Compound & Method & Remark & Electron injection barrier [eV] \\
\hline
GaN(000-1) covered by ZrMo2 & ML-r²SCAN with HSE06 band edges & this method failed a lab check & 0.46 \\
3C-SiC(100) covered by Ni2Ge & ML-r²SCAN with HSE06 band edges & this method failed a lab check & 0.68 \\
Ge(111) covered by TaB2 & ML-r²SCAN with HSE06 band edges & this method failed a lab check & 0.65 \\
VRh on CdS(0001) & ML-r²SCAN with HSE06 band edges & this method failed a lab check & -0.01 \\